{"formula": "BaZn2O3", "sg": "Immm", "xc": "ML-r2SCAN+rVV10", "cohesive energy [eV/atom]": 4.5}
{"formula": "cubic SnPdMgLi", "sg": "F-43m", "xc": "ML-r2SCAN", "absorption of a small sphere in water (700 to 1350 nm) [μm²/μm³]": 9}
{"formula": "P21/c TaON(11-1) on Fm-3m BaS(100)", "xc": "ML-r2SCAN+rVV10", "interface dipole [eV]": 1.5}
{"formula": "tetragonal AlFe5Sc4", "sg": "P4/mmm", "xc": "ML-r2SCAN", "sunlight absorbed by an opaque piece [%]": 43}